Crystal; Space group; System; Theory; Remark; Result
Si–Y–Al–Ca–O–N glass (25.6 at.% Si, 8.4 at.% Y, 4 at.% Al, 2 at.% Ca, 36 at.% O and 24 at.% N); -; -; ML-r2SCAN with HSE06's shift; "a learned potential made the glass; this method failed a lab check"; estimated Tauc gap 4.8 eV
Y2MnPdC; Immm, No. 71; -; ML-r²SCAN; -; formation energy from the elements -0.5 eV/atom
monolayer BiOCl on ZrTe2; -; -; ML-r2SCAN+rVV10 with HSE06 band edges; this method failed a lab check; Schottky barrier Φ_n 0.3 eV
junction between YScO3 and La0.5Y0.5ScO3, pseudomorphic on KNbO3(001); -; -; an ML model of a dielectric-dependent hybrid with spin–orbit coupling; this method failed a lab check; hole barrier from the first layer into the second layer 0.0 eV
Pd(111) on TaC(001) (rock salt structure); -; -; ML-r2SCAN+rVV10; this method failed a lab check; work of separation W_sep 3.3 J m⁻²
ordered CaSe0.2S0.8; C2/m, No. 12; La-on-Ca substitution (LaCa); ML-r2SCAN with HSE06 band edges; further charges may be stable; trap level E_t − E_v (0/+) 3.2 eV
amorphous Ge44Si9Se47; -; -; ML-r2SCAN+D3; a learned potential made the glass; formation energy E_f -0.1 eV/atom
SnZn3O4; P-43m, No. 215; -; ML-HSEsol; -; static dielectric constant ε_0 12
polar orthorhombic hafnium oxide; Pca21, No. 29; O vacancy (VO); ML-r2SCAN with HSE06 band edges; further charges may be stable; trap level E_t − E_v (0/+) 4.0 eV
PtSn2/BAs (110) interface; -; -; ML-r²SCAN; -; interfacial energy per unit area (γ_int) 1.3 J m⁻²
Na3Ge3TaSi2O14; P321, No. 150; -; ML-r²SCAN; -; formation energy from the elements -2.4 eV/atom
junction between In0.375Al0.625As and Hg0.125Zn0.875S0.375Te0.625, pseudomorphic on InP(001); -; -; ML-HSE06 with spin–orbit coupling; this method failed a lab check; electron barrier from the first layer into the second layer -0.1 eV